Surrogate-model predictions

## Pd (111)/MoSi2 (001) stack
surrogate r²SCAN+rVV10 results
remark: this method has passed no lab check, and failed one on pairs that react
W_sep: 4.87 J m-2

## C2/m TaSb2(20-1) on R-3m LiPb(11-20)
surrogate r²SCAN+rVV10 results
W_sep: 0.95 J m-2

## CsICl2 (12-32) with a LaBr3 (10-10) overlayer
surrogate r²SCAN+rVV10 results
W_sep: 0.2 J m-2

## YVO4 (110) with a Ni3C (01-12) overlayer
surrogate r²SCAN+rVV10 results
remark: this method failed a lab check: work of separation
W_sep: 1.27 J m-2